{"compound": "osmium (0001)/fluorite-structured thorium dioxide (110)", "method": "ML-r2SCAN+rVV10 with HSE06 band edges", "n-type Schottky barrier height [eV]": 3.3}
{"compound": "Zr₄Ir", "space_group": "P4̄2₁c, No. 114", "method": "ML-DFT (r2SCAN)", "intraband plasma frequency [eV]": 1.9}
{"compound": "HfRh/zinc oxide (0001̄) interface", "method": "ML-r2SCAN with HSE06 band edges", "remark": "this method failed a lab check", "n-type Schottky barrier height [eV]": 0.0}
{"compound": "PdAu₂TaTe₄", "space_group": "P4₂/n, No. 86", "method": "ML-hybrid DFT (HSE06)", "estimated band gap [eV]": 0.1}
{"compound": "Sc₂OBr₃", "space_group": "C2/m, No. 12", "system": "neutral vacant O site (VO), O-rich conditions", "method": "ML-DFT (r2SCAN)", "energy of formation [eV]": 6.5}
{"compound": "amorphous C53Cr39Al8", "method": "ML-DFT (r2SCAN)", "remark": "a learned potential made the glass", "gravimetric density [g/cm^3]": 5.6}
{"compound": "In₀.₂₅Ga₀.₇₅As₀.₃₁₂₅Sb₀.₆₈₇₅–AlGaSb (Al fraction 0.4375) heterointerface, coherently strained to (001)-oriented InP", "method": "ML-HSE06 + SOC", "remark": "this method failed a lab check", "conduction band lineup (second layer measured from the first layer) [eV]": 0.4}
{"compound": "Pr₃Si₂S₈Br (110)", "space_group": "C2/c, No. 15", "system": "from the bulk band edges", "method": "ML-hybrid DFT (HSE06)", "remark": "4f levels left out", "VBM depth below vacuum [eV]": 7.1}
{"compound": "SrMgF4", "space_group": "Cmc21", "system": "Li on Sr's site", "method": "ML-r2SCAN with HSE06 band edges", "remark": "further charges may be stable", "acceptor level (-1/0) above Ev [eV]": 2.6}
{"compound": "Zn(0001) on LiYF4(112) (scheelite structure)", "method": "ML-r2SCAN+rVV10 with HSE06 band edges", "n-type Schottky barrier height [eV]": 3.8}
{"compound": "Mg₂V₃O₈ (110)", "space_group": "C2/m, No. 12", "system": "from the bulk band edges", "method": "ML-hybrid DFT (HSE06)", "VBM depth below vacuum [eV]": 6.8}
{"compound": "SrHf₀.₅Ge₀.₅O₃–silver niobate heterointerface, coherently strained to (001)-oriented LaAlO₃", "method": "an ML model of a dielectric-dependent hybrid + SOC", "remark": "this method failed a lab check", "conduction band lineup (second layer measured from the first layer) [eV]": -3.5}